ML-r²SCAN gives CaSc3Ga5HfO15 (space group C2/m, no. 12) an ion-clamped dielectric constant (r²SCAN) of 3.7.
ML-HSE06 predicts that a-Se-Sb-Si (31 at.% Sb and 23 at.% Si, balance Se) (remark: a learned potential made the glass) has a predicted Eg excluding tail states of 1.9 eV.
ML-r²SCAN gives neutral v_{Co} in LaCoBi2 (space group P4/nmm, no. 129) (Co-rich limit) a formation energy of -0.2 eV.
ML-HSE06 gives H_{i} in Ba2Sn3O8 (space group C2/m, no. 12) (remark: further charges may be stable) an ε(1+/0) − Ev of 3.8 eV.
ML-r²SCAN gives amorphous hafnium scandium aluminum oxide (Hf0.67Sc0.19Al0.14O1.835) (remark: a learned potential made the glass) a static k value of 18.
ML-r²SCAN predicts that Ga2CrP6(10-13) surface (space group P6/mmm, no. 191) has a vacuum work function of 4.9 eV.
ML-r²SCAN+rVV10 gives RuO2 (110) [P42/mnm] grown on Ru (10-10) [P63/mmc], fit 3 (remark: this method failed a lab check) a work of interfacial separation of 3.0 J m⁻².
ML-r²SCAN gives a single Ag ↔ Cu site swap in Ag2CuAsS4 (space group I-4, no. 82) (charge: 0) an E_f (close antisite pair) of 0.2 eV.
an ML model of an optimally tuned hybrid with spin-orbit coupling predicts that RbK2Na6Sb3 (space group P-3m1, no. 164) has a predicted bandgap energy of 1.5 eV.
ML-r²SCAN+rVV10 gives Rb8Sb2S (space group Immm) an electron effective mass m* of 0.21 m_e.
ML-HSE06 + spin-orbit coupling gives the InxAl1−xP (x = 0.6875)/InxGa1−xAs (x = 0.625) heterojunction (substrate: AlAs0.375Sb0.625(001)) (remark: this method failed a lab check) a hole barrier from the first layer into the second layer of -0.4 eV.
ML-r²SCAN+U predicts that Mn3Si3O10 (space group C2/c, no. 15) has a G of 49 GPa.